Properties predicted by machine learning for materials that may not exist (not calculations).

We ran ML-r2SCAN meta-GGA on a-SiO₂/a-HfO₂ (oxide layer: 75% Rb + 25% Pm) (remark: a learned potential made the glass; this method failed a lab check; the HfO2 is largely crystalline) and found that its threshold shift is -1.758 V. When a-SiO₂/a-HfO₂ (oxide layer: 75% Ta + 25% Ce) is calculated with ML-r2SCAN meta-GGA (remark: a learned potential made the glass; this method failed a lab check; the HfO2 is largely crystalline), the threshold shift is -0.384 V. When a-SiO₂/a-HfO₂ (oxide layer: 75% B + 25% Po) is calculated with ML-r2SCAN meta-GGA (remark: a learned potential made the glass; this method failed a lab check; the HfO2 is largely crystalline), the threshold shift is -0.756 V. When amorphous SiO2/HfO2 with an oxide layer of 50% Ce and 50% Sc is calculated with ML-r2SCAN meta-GGA (remark: a learned potential made the glass; this method failed a lab check; the HfO2 is largely crystalline), the threshold shift is -0.382 V. When a-SiO₂/CeO_x/a-HfO₂ (3.6×10¹⁴ Ce atoms/cm² in the interlayer) is calculated with ML-r2SCAN meta-GGA (remark: a learned potential made the glass; this method failed a lab check; the HfO2 is largely crystalline), the threshold shift is -0.486 V. When a-SiO₂/a-HfO₂ (oxide layer: 50% B + 50% Eu) is calculated with ML-r2SCAN meta-GGA (remark: a learned potential made the glass; this method failed a lab check; the HfO2 is largely crystalline), the threshold shift is -0.340 V. When a-SiO₂/a-HfO₂ (oxide layer: 75% Ta + 25% La) is calculated with ML-r2SCAN meta-GGA (remark: a learned potential made the glass; this method failed a lab check; the HfO2 is largely crystalline), the threshold shift is -0.264 V. We ran ML-r2SCAN meta-GGA on a-SiO₂/a-HfO₂ (oxide layer: 50% Mo + 50% Zr) (remark: a learned potential made the glass; this method failed a lab check; the HfO2 is largely crystalline) and found that its threshold shift is -0.177 V. When a-SiO₂/a-HfO₂ (oxide layer: 75% Y + 25% Tm) is calculated with ML-r2SCAN meta-GGA (remark: a learned potential made the glass; this method failed a lab check; the HfO2 is largely crystalline), the threshold shift is -0.350 V. We ran ML-r2SCAN meta-GGA on a-SiO₂/a-HfO₂ (oxide layer: 75% Th + 25% Y) (remark: a learned potential made the glass; this method failed a lab check; the HfO2 is largely crystalline) and found that its threshold shift is -0.381 V. We ran ML-r2SCAN meta-GGA on a-SiO₂/a-HfO₂ (oxide layer: 50% Al + 50% Sc) (remark: a learned potential made the glass; this method failed a lab check; the HfO2 is largely crystalline) and found that its threshold shift is -0.018 V. We ran ML-r2SCAN meta-GGA on a-SiO₂/a-HfO₂ (oxide layer: 75% Eu + 25% Li) (remark: a learned potential made the glass; this method failed a lab check; the HfO2 is largely crystalline) and found that its threshold shift is -0.580 V. When amorphous SiO2/HfO2 with an oxide layer of 75% La and 25% B is calculated with ML-r2SCAN meta-GGA (remark: a learned potential made the glass; this method failed a lab check; the HfO2 is largely crystalline), the threshold shift is -0.548 V. When a-SiO₂/a-HfO₂ (oxide layer: 50% La + 50% Sm) is calculated with ML-r2SCAN meta-GGA (remark: a learned potential made the glass; this method failed a lab check; the HfO2 is largely crystalline), the threshold shift is -0.580 V. When a-SiO₂/a-HfO₂ (oxide layer: 75% Tl + 25% Ba) is calculated with ML-r2SCAN meta-GGA (remark: a learned potential made the glass; this method failed a lab check; the HfO2 is largely crystalline), the threshold shift is -1.244 V. We ran ML-r2SCAN meta-GGA on a-SiO₂/a-HfO₂ (oxide layer: 75% Ti + 25% In) (remark: a learned potential made the glass; this method failed a lab check; the HfO2 is largely crystalline) and found that its threshold shift is -0.088 V. We ran ML-r2SCAN meta-GGA on a-SiO₂/a-HfO₂ (oxide layer: 75% Yb + 25% Pm) (remark: a learned potential made the glass; this method failed a lab check; the HfO2 is largely crystalline) and found that its threshold shift is -0.340 V. We ran ML-r2SCAN meta-GGA on a-SiO₂/a-HfO₂ (oxide layer: 75% Tb + 25% Li) (remark: a learned potential made the glass; this method failed a lab check; the HfO2 is largely crystalline) and found that its threshold shift is -0.589 V. We ran ML-r2SCAN meta-GGA on amorphous SiO2/HfO2 with an oxide layer of 50% W and 50% Yb (remark: a learned potential made the glass; this method failed a lab check; the HfO2 is largely crystalline) and found that its threshold shift is -0.102 V. We ran ML-r2SCAN meta-GGA on a-SiO₂/AgO_x/a-HfO₂ (10.9×10¹⁴ Ag atoms/cm² in the interlayer) (remark: a learned potential made the glass; this method failed a lab check; the HfO2 is largely crystalline) and found that its threshold shift is -0.945 V. We ran ML-r2SCAN meta-GGA on a-SiO₂/AlO_x/a-HfO₂ (3.6×10¹⁴ Al atoms/cm² in the interlayer) (remark: a learned potential made the glass; this method failed a lab check; the HfO2 is largely crystalline) and found that its threshold shift is 0.200 V. We ran ML-r2SCAN meta-GGA on amorphous SiO2/HfO2 with an oxide layer of 75% Cs and 25% Pr (remark: a learned potential made the glass; this method failed a lab check; the HfO2 is largely crystalline) and found that its threshold shift is -1.847 V. When amorphous SiO2/HfO2 with an oxide layer of 75% Lu and 25% Eu is calculated with ML-r2SCAN meta-GGA (remark: a learned potential made the glass; this method failed a lab check; the HfO2 is largely crystalline), the threshold shift is -0.302 V.